Estimates, from a fitted model

For each compound: ML-estimated Debye characteristic temperature [K]; ML-estimated heat conductivity [W/(m K)]; ML-estimated formation energy [eV/atom]; ML-estimated bulk modulus K [GPa]; ML-estimated elastic modulus [GPa]
Ce2Au2Te 167, 5.1, -1.1, 71, 71
CaFe4Sb3 264, 4.2, -0.24, 69, 91
Nb2Ni0.65Co0.35 352, 12, -0.13, 202, 206
PrCu1.5In0.5 218, 11, -0.33, 67, 71
Ce4PdRu 153, 0.8, -0.44, 46.3, 41.1
Tm3As 221, 1.7, -0.9, 63, 95
CdSb3 (space group P63/mmc) 160, 2.8, -0.03, 38.5, 45.2
ErNi0.99Ir0.01B4 630, 23, -0.61, 195, 331
IrGaIn 268, 15, -0.37, 139, 156
Mn2Sb2Ge 248, 7.0, -0.13, 46.6, 75
Fe(BiSe2)2 161, 1.2, -0.35, 34.8, 38.5
PrCu2Sn 255, 18, -0.47, 80, 95
Ir3NSn 241, 14, -0.04, 246, 218
Ti4.912Si2.912Al0.1232Ga0.0528 572, 10, -0.77, 137, 234
Ga2NdPt 263, 14, -0.9, 105, 118
Sr3NiGaO6 (space group R-3c) 391, 1.7, -2.5, 125, 150